Task: estimate the ML-r²SCAN result for amorphous Si94O6 at 2.335 g/cm³ (remark: a learned potential made the glass).
Answer: total dielectric constant (electronic + ionic) 16.1

Q: What does ML-HSE06+SOC give for the SiGe (Ge content 25%)–In0.4375Al0.5625As0.4375P0.5625 heterointerface on Si(001) (remark: this method failed a lab check)?
A: The conduction-band edge of In0.4375Al0.5625As0.4375P0.5625 above that of Si0.75Ge0.25 is 0.17 eV.

Q: What does ML-HSE06 give for Bi2Cu2O2TeS (P4mm, No. 99)?
A: The predicted band gap E_g is 0.56 eV.

Q: What does ML-r2SCAN+rVV10 give for Cd(0001) on CuAl2-structured Ni2B(112) (remark: this method failed a lab check)?
A: The reversible work per unit area to separate the interface into two free surfaces is 2.32 J m-2.